# Neural-network predictions for known or invented materials (not first-principles results)

We ran ML-r²SCAN on Pb3Ti on top of a-HfO2, with 7 O/nm² at the interface (remark: a learned potential made the glass; this method failed a lab check) and found that its effective work function is 4.38 eV. When In3Ag2Sc2 (C2/m, no. 12) is calculated with ML-r²SCAN, the plasma frequency is 3.71 eV. We ran ML-r²SCAN on AlH5C6OCl2 (P-1, no. 2) and found that its bulk modulus is 9.7 GPa. We ran ML-r²SCAN on melt-quenched amorphous Ta0.58Si0.42O1.554N0.491 (remark: a learned potential made the glass) and found that its formation energy is -2.39 eV/atom. We ran ML-r²SCAN on the (1 1 4) surface plane of Zr2ScN2 (Immm, no. 71) and found that its work function is 2.91 eV. When the (1 0 1) surface plane of Ga27Na4K2Fr3 (I-4m2, no. 119) (from the bulk band edges) is calculated with ML-r²SCAN, the ionization potential is 3.34 eV. We ran ML-r2SCAN with HSE06 band edges on a Se_i center in Y4SeTe5 (C2/m, no. 12) (at the defect's most favorable μ limit) (remark: further charges may be stable) and found that its formation energy with Fermi level in mid gap is 1.53 eV. We ran ML-r2SCAN+rVV10 with HSE06 band edges on Y on Be's site in Mn2BeSi33As14 (P21/m) (remark: further charges may be stable) and found that its transition level above valence band (0/-1) is 0.96 eV. We ran ML-r2SCAN+rVV10 on one arsenic and one germanium atom with their lattice sites swapped in La4GeAs2Se (P2/m, no. 10) (charge: 0) and found that its energy to exchange two nearby atoms is -0.06 eV. We ran ML-r²SCAN on CaLaIn2Ir8Pt2 (P4/mmm) and found that its formation energy is -0.35 eV/atom. We ran ML-r2SCAN+rVV10 on melt-quenched amorphous 56.4SiO2·41HfO2·2.6Al2O3 (remark: a learned potential made the glass) and found that its formation energy is -3.23 eV/atom. We ran ML-r²SCAN on IrBiO4 (R-3m, no. 166) and found that its formation energy is -0.91 eV/atom. When a neutral O vacancy in NaCr2PaO8 (I-4m2) (O-rich) is calculated with ML-r²SCAN, the formation energy is 3.51 eV. We ran ML-r²SCAN on the (1 1 0) surface plane of RuZrB2 (Pnma, no. 62) and found that its work function is 4.16 eV. When melt-quenched amorphous 62Al2O3·24Sc2O3·14La2O3 is calculated with ML-r2SCAN+rVV10 (remark: a learned potential made the glass), the formation energy is -3.46 eV/atom. When an As_Se center in SmNaSe2 (R-3m, no. 166) is calculated with ML-r2SCAN+rVV10 with HSE06 band edges (remark: further charges may be stable; 4f levels left out), the transition level above valence band (0/-1) is 0.92 eV. We ran ML-r²SCAN on Bi2InTl4SbS8 (C2/m, no. 12) and found that its bulk modulus is 43.0 GPa. We ran ML-HSE06 on a learned potential's paths on S_i migration in ScTbS3 (R3c, no. 161) (path: the easiest) and found that its migration barrier is 0.51 eV. When the (2-1-11) surface plane of Sc6K2Te9 (P-31m, no. 162) is calculated with ML-r2SCAN+rVV10, the surface energy is 0.44 J/m2. We ran ML-r²SCAN on Mn in Cu at 500 K and found that its free energy of segregation to grain boundaries is -0.24 eV. We ran ML-r2SCAN+U on Ni3Ga2Al4O12 (Pmmm, no. 47) and found that its hole mass is 3.4 m_e. When Hg0.375Cd0.125Mg0.5Te/Cd0.75Mg0.25Te on CdTe(001) is calculated with ML-HSE06 + spin-orbit coupling (remark: this method failed a lab check), the hole barrier from the first layer into the second is 0.05 eV. When OsSi4P4 (P1, no. 1) is calculated with ML-r2SCAN+rVV10, the shear modulus is 101 GPa. We ran ML-r²SCAN on a vanadium/In2AsP(110) Schottky contact and found that its interface energy is -0.19 J/m². When In0.4375Al0.1875Ga0.375As0.625P0.375/Hg0.5625Zn0.4375S0.9375Te0.0625, (001) orientation, at the in-plane lattice constant of GaAs is calculated with ML-HSE06 + spin-orbit coupling (remark: this method failed a lab check), the hole barrier from the first layer into the second is 0.56 eV. We ran ML-HSE06 on a learned potential's paths on Ca migration by the vacancy mechanism in CaGa4O7 (C2/c) (charge: 2, path: the easiest) and found that its migration barrier is 3.45 eV. When a platinum(111) coating on brookite-structured titanium dioxide (001) is calculated with ML-r2SCAN+rVV10 with HSE06 band edges, the electron barrier is 1.17 eV. When Au-doped Cu at 900 K is calculated with ML-r²SCAN, the free energy of segregation to grain boundaries is -0.32 eV. When Ba2KP5O15 (Pc, no. 7) is calculated with ML-r²SCAN, the electron effective mass is 0.55 m_e. When HgSe2 (P1) is calculated with ML-r2SCAN+rVV10, the mean lattice thermal conductivity with one isotope of each element at 300 K by the Boltzmann equation in r2SCAN is 0.62 W/(m K). We ran ML-r²SCAN on MoV on amorphous SiO2 (remark: a learned potential made the glass) and found that its unrelaxed work of separation is 2.03 J/m². When Pd2In2Nb2S11 (Cmm2, no. 35) is calculated with ML-r2SCAN+rVV10, the formation energy is -0.71 eV/atom.